Calculated results with some random noise added

We ran approximate hybrid DFT (HSE06) on the Hf_Si-Al_Si complex in α-quartz SiO2 (space group P3_221) and found that its transition level above valence band (0/-1) is 1.35 eV.
We ran approximate hybrid DFT (HSE06) on the F_i-Al_Ge complex in Ge-I and found that its binding energy (positive if they attract) (Al_Ge(-1) + F_i(-1) → Al_Ge–F_i(-2)) is 0.16 eV.
When the F_O-C_O complex in o-HfO2 (space group Pca2_1) is calculated with approximate hybrid DFT (HSE06) (remark: the host may rearrange around C_O–F_O(+5); C_O–F_O(+5) may not be converged; the host may rearrange around C_O(+4)), the binding energy (positive if they attract) (C_O(+4) + F_O(+1) → C_O–F_O(+5)) is -0.71 eV.
When the Hf_Al-Hf_Al complex in rhombohedral perovskite AlLaO3 is calculated with approximate hybrid DFT (HSE06) (remark: the host may rearrange around Hf_Al–Hf_Al(0); the host may rearrange around Hf_Al–Hf_Al(-1); at or just beyond a band edge in HSE06), the transition level above valence band (0/-1) is 5.84 eV.
When vanadium diffusing interstitially in monoclinic ZrO2 (space group P2_1/c) (monoclinic, q=+2, unpaired electrons: 3) is calculated with approximate DFT (r2SCAN), the migration barrier (along [1 0 1]) is 2.18 eV.
We ran approximate hybrid DFT (HSE06) on Ga_As in zinc-blende GaAs and found that its transition level above valence band (+1/0) is 0.16 eV.
We ran approximate hybrid DFT (HSE06) on the Mn_Ga-As_N complex in hexagonal GaN and found that its transition level above valence band (+2/+1) is 0.15 eV.
We ran approximate hybrid DFT (HSE06) on S diffusing interstitially in hexagonal SiC (space group P6_3mc) (4H, q=+2, unpaired electrons: 2) (remark: The search reached its limit of time before it had tried every likely hop, so a lower path is likelier than usual; In r2SCAN, with 0 unpaired electrons, a form that isn't compact lies up to 1.0 eV below the one that the barrier counts from; In r2SCAN, in the spin of this record, a form with the displaced host atom further from the guest, or the host further rearranged, lies up to 0.4 eV below the lowest compact form; If the spin changes on the way, to 0 unpaired electrons, the barrier in r2SCAN could be as low as 2.37 eV; If the spin changes on the way, to 0 unpaired electrons, the barrier in HSE06 could be as low as 2.30 eV) and found that its migration barrier (within the (0 0 1) plane) is 3 eV.
When C on Al's site next to interstitial O in alpha-Al2O3 (space group R-3c) is calculated with approximate hybrid DFT (HSE06), the binding energy (positive if they attract) (C_Al(+1) + O_i(-2) → C_Al–O_i(-1)) is 3.89 eV.
We ran approximate hybrid DFT (HSE06) on the F_O-F_O complex in rutile SnO2 (space group P4_2/mnm) and found that its binding energy (positive if they attract) (between neutral defects) is -0.65 eV.
When the V_O-N_O complex in bixbyite Sc2O3 is calculated with approximate hybrid DFT (HSE06), the binding energy (positive if they attract) (Fermi level at the conduction band's bottom) is 0.1 eV.
When the V_O-Sr_La complex in hexagonal La2O3 (space group P-3m1) is calculated with approximate hybrid DFT (HSE06), the transition level above valence band (-1/-3) is 5.41 eV.